## Al alloyed with Li (T = 800 K)
ML-DFT (r2SCAN) results
free energy of segregation to grain boundaries: -0.21 eV

## Ni alloyed with Tc (T = 400 K)
ML-DFT (r2SCAN) results
free energy of segregation to grain boundaries: -0.23 eV

## Cl-doped hcp-Co at 800 K
ML-DFT (r2SCAN) results
free energy of segregation to grain boundaries: -1.09 eV

## Tc in Ta at 550 K
ML-DFT (r2SCAN) results
free energy of segregation to grain boundaries: -0.19 eV

## In in Ti at 750 K
ML-DFT (r2SCAN) results
free energy of segregation to grain boundaries: -0.23 eV

## Ag alloyed with Sr (T = 900 K)
ML-DFT (r2SCAN) results
free energy of segregation to grain boundaries: -0.83 eV

## Zn in Ag at 600 K
ML-DFT (r2SCAN) results
free energy of segregation to grain boundaries: -0.14 eV

## Rh in Al at 500 K
ML-DFT (r2SCAN) results
free energy of segregation to grain boundaries: -0.51 eV

## Mo alloyed with B (T = 750 K)
ML-DFT (r2SCAN) results
free energy of segregation to grain boundaries: -2.92 eV

## Ir alloyed with La (T = 800 K)
ML-DFT (r2SCAN) results
free energy of segregation to grain boundaries: -2.19 eV

## Al alloyed with Mg (T = 450 K)
ML-DFT (r2SCAN) results
free energy of segregation to grain boundaries: -0.34 eV

## Sn in Ag at 400 K
ML-DFT (r2SCAN) results
free energy of segregation to grain boundaries: -0.17 eV